Calculated results with some random noise added

Ga occupying one Zr site directly beside Ca on the Zr sublattice in baddeleyite (ZrO2) was studied in approximate HSE06 (remark: the host may rearrange around Ca_Zr–Ga_Zr(-1)), where its -1/-3 charge-state transition energy above the VBM equals 1.74 eV.
Within approximate HSE06, a complex of germanium substituting for yttrium and zirconium in place of one yttrium atom in cubic Y2O3 is found to have a ε(0/-1) above the valence band maximum of 4.76 eV.
Within approximate HSE06, a complex of Al replacing a Ti atom and Ga substituting for Ti in rutile TiO2 (remark: sensitive to the host's soft mode) is found to have a neutral complex dissociation energy of 0.45 eV.
A single Cd atom replacing In adjacent to P on the In sublattice in zinc-blende InP was studied in approximate HSE06, where its neutral complex dissociation energy equals 1.47 eV.
Within approximate HSE06, the nearest-neighbour pair of the C-on-Al substitution and the Hf_Al substitutional defect in α-Al2O3 is found to have a Fermi-level-dependent binding energy at the valence band's top of -0.07 eV.
The P-on-Si substitution and a vacant Si site side by side in diamond cubic Si (Fd-3m) was studied in approximate HSE06, where its association energy for P_Si(+1) + v_Si(-1) → P_Si–v_Si(0) equals 1.51 eV.
Al at a Hf site paired with W substituting for Hf in Hf0.5Zr0.5O2 in hafnia's polar orthorhombic form, with Hf and Zr in alternate (001) planes was studied in approximate HSE06 (remark: some electrons of Al_Hf–W_Hf(-5) may be the host's own; Al_Hf–W_Hf(-5) may not be converged; some electrons of W_Hf(-4) may be the host's own), where its binding energy (attraction positive) for Al_Hf(-1) + W_Hf(-4) → Al_Hf–W_Hf(-5) equals 0.04 eV.
A vacancy of O next to a vacancy of O in cuprite (Cu2O) was studied in approximate HSE06, where its binding energy with the Fermi level at mid-gap equals -0.11 eV.
Within approximate HSE06, the 1NN complex of an extra O atom between lattice sites with the Mg_Si substitutional defect in β-Si3N4 (P63/m) (remark: Mg_Si–O_i(0) can rearrange into a lower defect; Mg_Si–O_i can rearrange into a lower defect) is found to have a E_B (neutral) of 1.07 eV.
A vacant Hf site in HfO2 (Pca21) was studied in approximate HSE06 (remark: v_Hf(0) can rearrange into a lower defect; the host may rearrange around v_Hf(0); the host may rearrange around v_Hf(-1); v_Hf can rearrange into a lower defect), where its position of the 0/-1 level above the VBM equals 1.21 eV.
Within approximate HSE06, the Sn_Ge substitutional defect as a nearest neighbour of the Ga-on-Si substitution in SiGe, ordered as zinc blende (the real alloy is random) (remark: Sn_Ge(0) can rearrange into a lower defect) is found to have a fixed-charge binding energy for Ga_Si(-1) + Sn_Ge(0) → Ga_Si–Sn_Ge(-1) of -0.14 eV.
The In vacancy in bixbyite In2O3 (Ia-3) was studied in approximate HSE06 (remark: v_In(+2) can rearrange into a lower defect; the host may rearrange around v_In(+2); the host may rearrange around v_In(+1)), where its +2/+1 level relative to the VBM equals 0.37 eV.